Calculated results with some random noise added

A pair made of a Si antisite on the C site and a vanadium-for-Si substitution in 4H-silicon carbide was studied in approximate HSE06, where its triple donor level (3+/2+) above E$_v$ equals 0.08 eV.